Within ML-HSE06, Tl2NaVOF5 (space group I4mm) is found to have an estimated band gap of 4.04 eV.
Tl2LaPuSe4 (space group P2/m) was studied in ML-HSE06, where its estimated band gap equals 1.88 eV.
Within ML-HSE06, Cs2KAlH6 (space group Fm-3m) is found to have an estimated band gap of 3.66 eV.
Within ML-HSE06, HfSn2S6 (space group P-31m) is found to have an estimated band gap of 1.81 eV.